H$_{\mathrm{i}}$ in As$_{8}$B$_{48}$Ni (Cm) was studied in an ML model of the study of a defect (r2SCAN, against HSE06's band edges) (remark: further charges may be stable), where its energy of formation of the defect with the Fermi energy at the gap centre, in the growth limit that favours it equals 1.67 eV.
Within an ML model of a dielectric-dependent hybrid with spin–orbit coupling, β-Ga$_{1.25}$Al$_{0.75}$O$_{3}$/β-Ga$_{0.5}$Al$_{1.5}$O$_{3}$, pseudomorphic on β-Al$_{0.5}$In$_{1.5}$O$_{3}$(001) (remark: this method failed a lab check) is found to have a VBM of β-Al$_{0.75}$Ga$_{1.25}$O$_{3}$ relative to β-Al$_{1.5}$Ga$_{0.5}$O$_{3}$ of 0.28 eV.
Within ML-DFT (r2SCAN), ScP on top of InGaAs$_{2}$(001) is found to have an interfacial energy of 0.60 J m⁻².
Ni$_{7}$Sc$_{16}$Si$_{8}$Ti (Amm2) was studied in ML-hybrid DFT (HSE06), where its estimated E$_{gap}$ equals 0.00 eV.
Within ML-r2SCAN with HSE06 band edges, Zn$_{\mathrm{O}}$ in CsFO$_{3}$W (P$\bar{1}$) (in the growth limit that most favours this defect) (remark: further charges may be stable) is found to have a defect formation energy at mid-gap of 1.66 eV.
Within ML-DFT (r2SCAN), ordered Zn$_{0.25}$Hg$_{0.75}$Se (P$\bar{4}$3m) is found to have an isotopically pure average lattice thermal conductivity at 300 K (r2SCAN, BTE) of 0.58 W/(m K).
Sc2SnSe4 (Cmcm) was studied in ML-DD-r2SCANH with spin-orbit coupling, where its estimated E$_{gap}$ equals 1.10 eV.
V$_{\mathrm{S}}$ in AcHoOS$_{2}$ (P4/nmm) was studied in ML-hybrid DFT (HSE06) (remark: further charges may be stable; 4f levels left out), where its donor level (1+/0) above E$_{v}$ equals 1.77 eV.
Within ML-DFT-PBEsol, Ba$_{6}$Nb$_{3}$Si$_{10}$Ta$_{6}$ (P6/mmm) is found to have a formation energy from the elements of -0.40 eV per atom.
Within ML-r2SCAN with hybrid band edges, the B$_{0.9}$Ho$_{0.1}$O$_{1.5}$/Ge interface (remark: a learned potential made the glass; this method failed a lab check; 4f levels left out) is found to have a CBM of B$_{0.9}$Ho$_{0.1}$O$_{1.5}$ relative to Ge of 4.56 eV.
Within an ML model of a dielectric-dependent hybrid with spin–orbit coupling, K0.5Na0.5NbO3/BaTiO3 on GdScO3(001) (remark: this method failed a lab check) is found to have a VBM of K$_{0.5}$Na$_{0.5}$NbO$_{3}$ relative to BaTiO$_{3}$ of -0.20 eV.
Within ML-r2SCAN+rVV10 with HSE06 band edges, HfS$_{2}$ monolayer in contact with ZrSiSe (remark: this method failed a lab check) is found to have an n-type Schottky barrier of 0.29 eV.